At the ML-HSE06+SOC level, the In₀.₆₈₇₅Al₀.₃₁₂₅As₀.₁₈₇₅P₀.₈₁₂₅/Mg₀.₀₆₂₅Zn₀.₉₃₇₅Se interface, coherently strained to (001)-oriented GaAs (remark: this method failed a lab check) shows a conduction band discontinuity ΔE_c (positive if higher in Zn₀.₉₃₇₅Mg₀.₀₆₂₅Se) of -0.1 eV. According to ML-r2SCAN+rVV10, Fm3̄m GeTe(100) on a P31c Si₃N₄(101̄0) substrate (remark: this method failed a lab check) has an ideal work of separation (W_sep) of 1.5 J/m^2. According to ML-DFT (r2SCAN), the (211) face of CaLa₂O₄ (#122) has a surface energy σ of 1.0 J/m^2. According to ML-r2SCAN+rVV10, ML α-In₂Se₃ (tetrahedral In down) contacted by NbC(100) has a work of adhesion W_adh for rigid separation of 0.5 J/m^2.